Estimates, from a fitted model

Each compound, then its ML-estimated incompressibility [GPa]
Al$_{5}$Ge$_{3}$, 71
TbAlHg4As2O10, 81
OsTa (P-6m2), 300
Tb$_{4}$CuS$_{7}$, 79
SbO, 37.7
Sc$_{0.71}$V$_{0.29}$, 69
Yb$_{3}$N$_{4}$As$_{6}$, 86
Ru15Ge4, 268
MgZr$_{2}$O$_{5}$, 156
BrCl3 (P-1), 7.3
LiNiF3, 83
Ba$_{5}$Ge$_{2}$N$_{6}$, 69
SrS0.85O0.15, 58
Ba3GeSe5, 33.5
Na$_{3}$Sb$_{2}$AsSe$_{6}$, 23.2
SrPd$_{3}$, 104